Estimates, from a fitted model

For each compound: ML-estimated electrical resistivity ρ [μΩ cm]; ML-estimated thermal conductivity κ [W/m·K]; ML-estimated melting point T_m [K]
Al₁₆Rh₇Sc₆: 124 6.0 1697
V₂LiTe₄: 555 0.98 1096
Ba₀.₄₁K₀.₅₉Co₂As₂ (#139): 73 12.1 1367
Ir₄Ce₃Si₁₃: 99 6.2 1831
TiLaSb₃: 79 10.7 1523
Gd3Co3Ge (Cmcm): 119 5.6 1266
Lu₀.₉₄Yb₀.₀₆Al₂: 39.4 22.5 1761
DyNi1.5Ru0.5B2C: 56 20.6 1964
Ce₅Si₃ (#140): 225 1.47 1570
In₂Mg₃: 15.7 48.8 713
Ce₂.₇Nd₀.₃InO₀.₈₇: 74 6.8 1612
SiPrIr₃: 75 12.4 2093
Ga₂Ir₁₀Ca: 71 12.9 1912
Yb₂Si: 108 1.73 1453
W₁₁Si₈: 76 14.4 2355
Os₃DyGe₂: 198 7.3 2102